# Neural-network predictions

ML-DFT-r2SCAN run on La2Fe4O9 (Pbam), (100) surface finished: ionization potential = 4.30 eV
ML-DFT-r2SCAN run on cubic thallium strontium vanadium oxide TlSr₂VO₆(210) surface (Fm3̄m) finished: ionization potential = 5.43 eV
ML-r²SCAN+U run on trigonal calcium metatantalate(0001) surface (P3̄) finished: ionization potential = 5.99 eV
ML-DFT-r2SCAN run on orthorhombic barium calcium oxide BaCa₂O₃(001) surface (Pmma) finished: ionization potential = 3.53 eV
ML-r²SCAN+rVV10 run on trigonal Al₄C₂SeS(011̄1) surface (P3m1) finished: ionization potential = 5.37 eV
ML-DFT-r2SCAN run on tetragonal strontium beryllium phosphide SrBe₂P₂(103) surface (I4/mmm) finished: ionization potential = 4.03 eV
ML-DFT-r2SCAN run on rhombohedral gallium rhodium tungsten oxide GaRhW₃O₁₂(112̄0) surface (R3̄) finished: ionization potential = 7.50 eV
ML-DFT-r2SCAN run on hexagonal sodium cadmium arsenide NaCdAs(213̄0) surface (P6₃mc) finished: ionization potential = 3.66 eV
ML-r²SCAN+U run on trigonal PrBiTeO₆(101̄2) surface (P3̄1c) (remark: 4f levels left out) finished: ionization potential = 6.32 eV
ML-DFT-r2SCAN run on orthorhombic strontium bismuth indium sulfide Sr₂BiInS₅(221) surface (Cmc2₁) finished: ionization potential = 5.36 eV
ML-r²SCAN+rVV10 run on orthorhombic strontium silver protactinium sulfide SrAgPaS₄(101) surface (Imma) finished: ionization potential = 4.75 eV
ML-DFT-r2SCAN run on hexagonal Ba₃AsN(101̄0) surface (P6₃/mmc) finished: ionization potential = 2.96 eV
ML-r²SCAN+rVV10 run on Ge2O3 (R-3), (21-30) surface finished: ionization potential = 6.05 eV
ML-DFT-r2SCAN run on monoclinic strontium yttrium oxide Sr₄Y₂O₇(100) surface (P2₁/c) finished: ionization potential = 4.14 eV
ML-DFT-r2SCAN run on monoclinic strontium gold vanadium oxide Sr₂AuVO₆(111) surface (C2/m) finished: ionization potential = 6.25 eV
ML-r²SCAN+rVV10 run on orthorhombic zirconium titanium oxide Zr₂TiO₆(010) surface (Pbcn) finished: ionization potential = 7.60 eV
ML-DFT-r2SCAN run on triclinic calcium titanium tin oxide Ca₈Ti₃SnO₁₆(011) surface (P1) finished: ionization potential = 4.81 eV
ML-DFT-r2SCAN run on orthorhombic rubidium beryllium sulfide Rb₂Be₃S₄(001) surface (Ibam) finished: ionization potential = 2.20 eV
ML-DFT-r2SCAN run on monoclinic dicalcium hexaborate(101̄) surface (P2₁/c) finished: ionization potential = 6.48 eV
ML-DFT-r2SCAN run on cubic gadolinium molybdate(211) surface (Ia3̄d) finished: ionization potential = 7.60 eV
ML-r²SCAN+rVV10 run on monoclinic RbAu(OH)₄(312̄) surface (C2/m) finished: ionization potential = 5.64 eV
ML-r²SCAN+U run on Al3PbO6 (C2), (101) surface finished: ionization potential = 6.52 eV
ML-DFT-r2SCAN run on Ga36SbN35 (P3m1), (11-20) surface finished: ionization potential = 5.25 eV
ML-DFT-r2SCAN run on monoclinic potassium magnesium zinc arsenide K₅Mg₃Zn₂As₅(101) surface (P2/m) finished: ionization potential = 2.89 eV
ML-r²SCAN+rVV10 run on tetragonal Au₂CSe(101) surface (I4̄2d) finished: ionization potential = 5.32 eV
ML-DFT-r2SCAN run on monoclinic K₃Bi₃Ti₄V₂O₁₈(100) surface (P2) finished: ionization potential = 2.89 eV
ML-r²SCAN+rVV10 run on Be3PoTe2 (Imm2), (121) surface finished: ionization potential = 5.31 eV
ML-DFT-r2SCAN run on monoclinic ThPa₂C₂O₃(061) surface (C2) finished: ionization potential = 3.48 eV
ML-DFT-r2SCAN run on Mg2(O2)Cl2 (P-3m1), (10-13) surface finished: ionization potential = 7.12 eV
ML-DFT-r2SCAN run on Bi12GeO20 (I-4), (110) surface finished: ionization potential = 5.34 eV
ML-DFT-r2SCAN run on tetragonal Ba₃GeO₅(101) surface (I4/mcm) finished: ionization potential = 4.23 eV
ML-DFT-r2SCAN run on hexagonal barium neodymium titanium oxide Ba₆Nd₂Ti₄O₁₇(101̄1) surface (P6₃/mmc) (remark: 4f levels left out) finished: ionization potential = 4.32 eV